Estimated by a model fitted to DFT

Crystal & Functional & Remark & Interface separation energy [J m⁻²] \\
\hline
I-42m Cu2CdGeTe4(001) on Fm-3m BaO(100) & ML-r2SCAN+rVV10 & - & 0.45 \\
orthorhombic BaCl₂ (001)/hexagonal MgTe (101̄0) & ML-r2SCAN+rVV10 & - & 0.81 \\
hexagonal Mg (0001)/orthorhombic RuGa₂ (001) & ML-r2SCAN+rVV10 & this method failed a lab check: work of separation & 2.15 \\
hexagonal ThNi₂ (101̄1)/rhombohedral CdCl₂ (0001) & ML-r2SCAN+rVV10 & this method failed a lab check: work of separation & 0.51 \\
cubic Si (100)/tetragonal Si₃Ge (110) [diamond structure (100)] & ML-r2SCAN+rVV10 & - & 1.93 \\
Pnma SrHfO3(101) on I4/mmm Ba2SnO4(001) & ML-r2SCAN+rVV10 & - & 2.61 \\
cubic LaZn (110)/rhombohedral RbHoO₂ (101̄4) & ML-r2SCAN+rVV10 & this method failed a lab check: work of separation & 1.23 \\
monoclinic MoTe₂ (001)/tetragonal ZrO₂ (101) & ML-r2SCAN+rVV10 & this method failed a lab check: work of separation & 0.47 \\